Dy3Rh2In3 [P-62m], (10-10) face
functional: ML-r²SCAN
adsorption energy of F by r2SCAN: -2.70 eV

GeCo2Ga3 [P6/mmm], (10-10) face
functional: ML-RPBE
adsorption energy of H by RPBE: -0.19 eV